| Formula | Symmetry | System | Theory | Remark | Result |
|---|---|---|---|---|---|
| LiWTe2 | C2/m, no. 12 | (11-2) surface plane | ML-r2SCAN | - | surface formation energy 0.3 J m⁻² |
| Y3Li2Ir4 | P-1 | - | ML-r2SCAN | - | estimated bandgap energy 0.0 eV |
| Na8CeZrO8 | Pnma, no. 62 | - | ML-r2SCAN+rVV10 | - | compression modulus 67 GPa |
| K2Cr2Sc4O9(OH)3 | P1 | - | ML-r2SCAN+U | - | estimated bandgap energy 1.2 eV |
| Zn2Ga3Ge5 | P-42m, no. 111 | - | ML-r2SCAN | - | shear modulus 29 GPa |
| In0.75Ga0.25As0.375P0.625/In0.3125Al0.5625Ga0.125P on AlP(001) | - | - | ML-HSE06+SOC | this method failed a lab check | VBO (first layer − the second layer) 0.8 eV |
| a-SiO2/(Ag,Sc)Ox/a-HfO2 (Ag:Sc = 75:25 in the interlayer) | - | - | ML-r2SCAN | a learned potential made the glass; this method failed a lab check; the HfO2 is largely crystalline | change in threshold voltage -0.85 V |
| TaIr/F-terminated diamond(001) | - | - | ML-r2SCAN with HSE06 band edges | this method failed a lab check | barrier height ΦBn 0.9 eV |
| CrGeIrO6 | P42nm | - | ML-HSE06 | - | estimated bandgap energy 1.0 eV |
| Cu2Nb3Cl9 | C2/m, no. 12 | - | ML-HSE06 | - | estimated bandgap energy 1.5 eV |
| RaCa7W8O32 | P1 | (1-20) surface | ML-r2SCAN | - | ionisation energy 7.3 eV |
| ScInO3 | R-3 | Co on Sc's site, in the growth that favours it most | ML-r2SCAN with HSE06 band edges | further charges may be stable | formation energy with the Fermi level at midgap 0.7 eV |
| RbTaMoO6 | Imma, no. 74 | - | ML-r2SCAN+U | - | high-frequency dielectric constant 4.9 |
| HfO2 covered by CrPt | - | - | ML-r2SCAN | a learned potential made the glass; this method failed a lab check | effective workfunction Φ_eff 4.4 eV |
| Cs2Th(NO3)6 | P2_1/c, no. 14 | - | ML-r2SCAN | - | high-frequency dielectric constant 2.5 |
| hcp Er(0001) on top of cubic ScN(100) | - | - | ML-r2SCAN+rVV10 with HSE06 band edges | this method failed a lab check; 4f levels left out | barrier height ΦBn -0.1 eV |